single-layer MoSi2N4 on an Al(100) electrode / ML-r2SCAN+rVV10 / unrelaxed work of separation: 0.30 J/m²
single-layer Sb2Te3 on a VTe2 electrode / ML-r2SCAN+rVV10 / unrelaxed work of separation: 0.27 J/m²
single-layer MoSi2N4 on a Td-MoTe2 electrode / ML-r2SCAN+rVV10 / unrelaxed work of separation: 0.27 J/m²
single-layer MoTe2 on an In(001) electrode / ML-r2SCAN+rVV10 / unrelaxed work of separation: 0.41 J/m²
single-layer ZrSe3 on a Sn(100) electrode / ML-r2SCAN+rVV10 / unrelaxed work of separation: 0.69 J/m²
single-layer phosphorene on a Fe(110) electrode / ML-r2SCAN+rVV10 / unrelaxed work of separation: 3.87 J/m²
monolayer BiOBr on RuAl(110) / ML-r2SCAN+rVV10 / unrelaxed work of separation: 0.51 J/m²
single-layer arsenene on a Tl(10-10) electrode / ML-r2SCAN+rVV10 / unrelaxed work of separation: 0.42 J/m²
single-layer α-In2Se3 (octahedral In down) on a WSi2(110) electrode / ML-r2SCAN+rVV10 / unrelaxed work of separation: 1.44 J/m²
single-layer Bi2Te3 on a Ru(0001) electrode / ML-r2SCAN+rVV10 / unrelaxed work of separation: 1.90 J/m²
monolayer MoSi2N4 on IrTe2 / ML-r2SCAN+rVV10 / unrelaxed work of separation: 0.29 J/m²
single-layer GaTe on a Mg(10-10) electrode / ML-r2SCAN+rVV10 / unrelaxed work of separation: 0.32 J/m²
monolayer WSSe (Se side down) on Sb(0001) / ML-r2SCAN+rVV10 / unrelaxed work of separation: 0.25 J/m²
monolayer BiOBr on Bi(01-12) / ML-r2SCAN+rVV10 / unrelaxed work of separation: 0.25 J/m²
monolayer PdSe2 on Cu(100) / ML-r2SCAN+rVV10 / unrelaxed work of separation: 2.01 J/m²
single-layer MoSSe (Se side down) on a Rh(110) electrode / ML-r2SCAN+rVV10 / unrelaxed work of separation: 1.57 J/m²
monolayer SnS2 on Re(0001) / ML-r2SCAN+rVV10 / unrelaxed work of separation: 6.51 J/m²
single-layer SnSe on a NiSi2(111) electrode / ML-r2SCAN+rVV10 / unrelaxed work of separation: 0.98 J/m²
single-layer GeSe on a Sn(100) electrode / ML-r2SCAN+rVV10 / unrelaxed work of separation: 0.52 J/m²
single-layer ZrS2 on a PdTe2 electrode / ML-r2SCAN+rVV10 / unrelaxed work of separation: 0.26 J/m²
single-layer antimonene on a Pt(111) electrode / ML-r2SCAN+rVV10 / unrelaxed work of separation: 2.00 J/m²
single-layer TiS3 on a Co(0001) electrode / ML-r2SCAN+rVV10 / unrelaxed work of separation: 2.47 J/m²
monolayer WSe2 on TiN(110) / ML-r2SCAN+rVV10 / unrelaxed work of separation: 1.03 J/m²
single-layer GeSe on a HfSiS electrode / ML-r2SCAN+rVV10 / unrelaxed work of separation: 0.36 J/m²